Neural-network predictions for known or invented materials (not first-principles results)

Within ML-r²SCAN with HSE06's shift, a-Si–P–Se (33 at.% Si, 47 at.% P and 20 at.% Se) (remark: a learned potential made the glass; this method failed a lab check) is found to have a predicted Tauc-plot optical bandgap of 1.70 eV. Within ML-r²SCAN with HSE06's shift, amorphous titanium hafnium oxide (Ti0.6Hf0.4O2) (remark: a learned potential made the glass; this method failed a lab check) is found to have a predicted Tauc-plot optical bandgap of 4.14 eV. Within ML-r²SCAN with HSE06's shift, amorphous silicon hafnium oxide (Si0.65Hf0.35O2) (remark: a learned potential made the glass; this method failed a lab check) is found to have a predicted Tauc-plot optical bandgap of 6.20 eV. Within ML-r²SCAN with HSE06's shift, a-Sb–Se–S (66 at.% Sb, 10 at.% Se and 24 at.% S) (remark: a learned potential made the glass; this method failed a lab check) is found to have a predicted Tauc-plot optical bandgap of 0.47 eV. a-P–Te–Se (28 at.% P, 35 at.% Te and 37 at.% Se) was studied in ML-r²SCAN with HSE06's shift (remark: a learned potential made the glass; this method failed a lab check), where its predicted Tauc-plot optical bandgap equals 0.93 eV. amorphous tin indium germanium aluminum oxide (In/(Sn+In+Ge+Al) = 0.24, Ge/(Sn+In+Ge+Al) = 0.17, Al/(Sn+In+Ge+Al) = 0.08) was studied in ML-r²SCAN with HSE06's shift (remark: a learned potential made the glass; this method failed a lab check), where its predicted Tauc-plot optical bandgap equals 2.49 eV. Within ML-r²SCAN with HSE06's shift, amorphous B54Al43In3 oxide (remark: a learned potential made the glass; this method failed a lab check) is found to have a predicted Tauc-plot optical bandgap of 5.92 eV. amorphous aluminum boron magnesium oxide (B/(Al+B+Mg) = 0.24, Mg/(Al+B+Mg) = 0.1) was studied in ML-r²SCAN with HSE06's shift (remark: a learned potential made the glass; this method failed a lab check), where its predicted Tauc-plot optical bandgap equals 5.91 eV. a-Zr–Sn–Te (24 at.% Zr, 8 at.% Sn and 68 at.% Te) was studied in ML-r²SCAN with HSE06's shift (remark: a learned potential made the glass; this method failed a lab check), where its predicted Tauc-plot optical bandgap equals 0.91 eV. amorphous Al62Co38 oxynitride with 41% N was studied in ML-r²SCAN with HSE06's shift (remark: a learned potential made the glass; this method failed a lab check), where its predicted Tauc-plot optical bandgap equals 3.46 eV. a-Ga–In–Se (25 at.% Ga, 10 at.% In and 65 at.% Se) was studied in ML-r²SCAN with HSE06's shift (remark: a learned potential made the glass; this method failed a lab check), where its predicted Tauc-plot optical bandgap equals 1.56 eV. a-Ge–Si–Se (52 at.% Ge, 7 at.% Si and 41 at.% Se) was studied in ML-r²SCAN with HSE06's shift (remark: a learned potential made the glass; this method failed a lab check), where its predicted Tauc-plot optical bandgap equals 0.70 eV. a-Ge–As–P–Te (13 at.% Ge, 22 at.% As, 54 at.% P and 11 at.% Te) was studied in ML-r²SCAN with HSE06's shift (remark: a learned potential made the glass; this method failed a lab check), where its predicted Tauc-plot optical bandgap equals 0.82 eV. amorphous silicon zinc strontium oxide (Zn/(Si+Zn+Sr) = 0.44, Sr/(Si+Zn+Sr) = 0.09) was studied in ML-r²SCAN with HSE06's shift (remark: a learned potential made the glass; this method failed a lab check), where its predicted Tauc-plot optical bandgap equals 4.26 eV. Within ML-r²SCAN with HSE06's shift, amorphous Cu68Y32 oxide (remark: a learned potential made the glass; this method failed a lab check) is found to have a predicted Tauc-plot optical bandgap of 3.53 eV. Within ML-r²SCAN with HSE06's shift, a-SiZrBaON (29.2 at.% Si, 7.6 at.% Zr, 5.5 at.% Ba, 15 at.% O and 42.7 at.% N) (remark: a learned potential made the glass; this method failed a lab check) is found to have a predicted Tauc-plot optical bandgap of 3.45 eV. Within ML-r²SCAN with HSE06's shift, a-Ga–Te–Se (49 at.% Ga, 47 at.% Te and 4 at.% Se) (remark: a learned potential made the glass; this method failed a lab check) is found to have a predicted Tauc-plot optical bandgap of 1.08 eV. amorphous zirconium titanium gallium oxide (Ti/(Zr+Ti+Ga) = 0.17, Ga/(Zr+Ti+Ga) = 0.1) was studied in ML-r²SCAN with HSE06's shift (remark: a learned potential made the glass; this method failed a lab check), where its predicted Tauc-plot optical bandgap equals 4.46 eV. amorphous germanium silicon hafnium oxide (Ge0.4Si0.3Hf0.3O2) was studied in ML-r²SCAN with HSE06's shift (remark: a learned potential made the glass; this method failed a lab check), where its predicted Tauc-plot optical bandgap equals 5.43 eV. amorphous silicon bismuth yttrium titanium oxide (Bi/(Si+Bi+Y+Ti) = 0.24, Y/(Si+Bi+Y+Ti) = 0.14, Ti/(Si+Bi+Y+Ti) = 0.13) was studied in ML-r²SCAN with HSE06's shift (remark: a learned potential made the glass; this method failed a lab check), where its predicted Tauc-plot optical bandgap equals 4.24 eV. Within ML-r²SCAN with HSE06's shift, amorphous silicon zirconium boron oxide (Zr/(Si+Zr+B) = 0.26, B/(Si+Zr+B) = 0.22) (remark: a learned potential made the glass; this method failed a lab check) is found to have a predicted Tauc-plot optical bandgap of 5.87 eV. Within ML-r²SCAN with HSE06's shift, amorphous Sc77Bi23 oxide (remark: a learned potential made the glass; this method failed a lab check) is found to have a predicted Tauc-plot optical bandgap of 3.88 eV. a-HfAlTiON (16.3 at.% Hf, 12 at.% Al, 8 at.% Ti, 58 at.% O and 5.7 at.% N) was studied in ML-r²SCAN with HSE06's shift (remark: a learned potential made the glass; this method failed a lab check), where its predicted Tauc-plot optical bandgap equals 3.87 eV. Within ML-r²SCAN with HSE06's shift, amorphous Si19Ge11Se44Te26 (remark: a learned potential made the glass; this method failed a lab check) is found to have a predicted Tauc-plot optical bandgap of 1.23 eV. Within ML-r²SCAN with HSE06's shift, a-SiSrON (28.9 at.% Si, 9.6 at.% Sr, 49.1 at.% O and 12.3 at.% N) (remark: a learned potential made the glass; this method failed a lab check) is found to have a predicted Tauc-plot optical bandgap of 5.52 eV. Within ML-r²SCAN with HSE06's shift, amorphous yttrium aluminum zirconium scandium oxide (Al/(Y+Al+Zr+Sc) = 0.2, Zr/(Y+Al+Zr+Sc) = 0.19, Sc/(Y+Al+Zr+Sc) = 0.19) (remark: a learned potential made the glass; this method failed a lab check) is found to have a predicted Tauc-plot optical bandgap of 5.43 eV. Within ML-r²SCAN with HSE06's shift, amorphous B42Si38Al20 oxynitride with 31% N (remark: a learned potential made the glass; this method failed a lab check) is found to have a predicted Tauc-plot optical bandgap of 5.48 eV. Within ML-r²SCAN with HSE06's shift, amorphous tantalum boron oxide (B/(Ta+B) = 0.14) (remark: a learned potential made the glass; this method failed a lab check) is found to have a predicted Tauc-plot optical bandgap of 4.71 eV. Within ML-r²SCAN with HSE06's shift, amorphous silicon strontium oxide (Sr/(Si+Sr) = 0.12) (remark: a learned potential made the glass; this method failed a lab check) is found to have a predicted Tauc-plot optical bandgap of 6.89 eV. Within ML-r²SCAN with HSE06's shift, a-HfYON (30.7 at.% Hf, 3.8 at.% Y, 62.2 at.% O and 3.3 at.% N) (remark: a learned potential made the glass; this method failed a lab check) is found to have a predicted Tauc-plot optical bandgap of 4.65 eV. Within ML-r²SCAN with HSE06's shift, amorphous Sn44Al30In21Ga5 oxide (remark: a learned potential made the glass; this method failed a lab check) is found to have a predicted Tauc-plot optical bandgap of 2.74 eV. Within ML-r²SCAN with HSE06's shift, a-SiMgON (26.9 at.% Si, 15.1 at.% Mg, 35.9 at.% O and 22 at.% N) (remark: a learned potential made the glass; this method failed a lab check) is found to have a predicted Tauc-plot optical bandgap of 5.16 eV.